Approximate values: calculated results with some random noise added.

If you need the complex binding energy (E$_F$ at the VBM, isolated defects minus complex) for a nitrogen interstitial adjacent to a tin substitutional (N$_{i}$–Sn$_{Si}$) in silicon, approximate HSE06 gives 0.53 eV.
The approximate HSE06 result for the complex binding energy (E$_F$ at midgap, isolated defects minus complex) of a strontium atom occupying a hafnium lattice site adjacent to a scandium atom occupying a hafnium lattice site (Sr$_{Hf}$–Sc$_{Hf}$) in ferroelectric orthorhombic hafnium oxide is about -0.36 eV.
The complex binding energy (Ba$_{Hf}^{×}$ + N$_{O}^{••••}$ → (Ba$_{Hf}$-N$_{O}$)$^{••••}$, isolated defects minus complex) obtained with approximate PBE0 for a nitrogen atom occupying an oxygen lattice site adjacent to a barium atom occupying a hafnium lattice site (N$_{O}$–Ba$_{Hf}$) in monoclinic hafnium oxide (remark: Ba_Hf–N_O(+4) may not be converged; the host may rearrange around Ba_Hf–N_O(+4); the host may rearrange around Ba_Hf(0)) is about 2.24 eV.
For an oxygen vacancy defect adjacent to a lanthanum atom occupying a zirconium lattice site (Vac$_{O}$–La$_{Zr}$) in baddeleyite (zirconia), the complex binding energy (La$_{Zr}$′ + Vac$_{O}$′ → (La$_{Zr}$-Vac$_{O}$)′′, isolated defects minus complex) at the approximate PBE0 level of theory is -0.03 eV.
We consider an yttrium atom occupying a zirconium lattice site adjacent to a carbon atom occupying an oxygen lattice site (Y$_{Zr}$–C$_{O}$) in ordered Hf$_{0.5}$Zr$_{0.5}$O$_2$ (Pc, chemically ordered alloy), for which the approximate HSE06 complex binding energy (E$_F$ at the CBM, isolated defects minus complex) is -0.5 eV.
Using approximate HSE06, we find that the complex binding energy (C$_{Al}^{••}$ + Cl$_{O}^{•}$ → (C$_{Al}$-Cl$_{O}$)$^{•••}$, isolated defects minus complex) for C on Al's site next to Cl on O's site in alpha-Al2O3 (R-3c) (remark: a lower state of C_Al–Cl_O(+3) may be missing; C_Al–Cl_O can rearrange into a lower defect) is about 0.8 eV.
